Estimates from a network trained on simulations for real and hypothetical materials:

With ML-r2SCAN+U, we obtain for PtSc₂Sr₃O₉ [Cmm2] an estimated energy band gap of 0.00 eV.
Calculations on Al₂CoTi₃C [Fd3̄m] with ML-DFT (r2SCAN) yield an estimated energy band gap of 0.00 eV.
Calculations on BiTiSeS [Pm] with ML-DFT (r2SCAN) yield an estimated energy band gap of 0.00 eV.
Calculations on Ti₄Sn₂Sb₅Pb₆Au₃ [I4₁md] with ML-r2SCAN+rVV10 yield an estimated energy band gap of 0.00 eV.
Calculations on Ag3Ta7O19 [P63/m] with ML-r2SCAN+rVV10 yield an estimated energy band gap of 2.41 eV.
Calculations on Rh₂Mg₄Ce [P4₂/mnm] with ML-DFT (r2SCAN) yield an estimated energy band gap of 0.00 eV.
With ML-r2SCAN+rVV10, we obtain for AgLi₃Se₂ [R3̄c] an estimated energy band gap of 2.50 eV.
With ML-DFT (r2SCAN), we obtain for Sc₉Ca₈N₇₉ [Cmmm] an estimated energy band gap of 0.10 eV.
Calculations on Rb2KScCl6 [Fm-3m] with ML-r2SCAN+rVV10 yield an estimated energy band gap of 4.64 eV.
With ML-r2SCAN+rVV10, we obtain for MnBa₄As₄ [P4₂/nmc] an estimated energy band gap of 0.00 eV.
With ML-r2SCAN0, we obtain for Cd3BeO4 [Pnma] an estimated energy band gap of 2.65 eV.
Calculations on CaNi12HgAs8 [P3] with ML-DFT (r2SCAN) yield an estimated energy band gap of 0.00 eV.